| crystal | symmetry | method | remark | result |
|---|---|---|---|---|
| scandium carbodiimide (Sc₂(CN₂)₃) | R-3c | ML-r2SCAN+rVV10 | - | modulus of rigidity (G) 31 GPa |
| two-layer CuC₂NH₂Br | - | ML-r2SCAN+rVV10 | this method failed a lab check | work of separation W_sep 0.27 J/m² |